| Formula | Symmetry | Functional | Vibrational free energy at 600 K [meV atom⁻¹] |
|---|---|---|---|
| YAu6In6 | Immm | ML-r2SCAN | -260 |
| ThSn3GePbS9 | Pnma | ML-r²SCAN+rVV10 | -168 |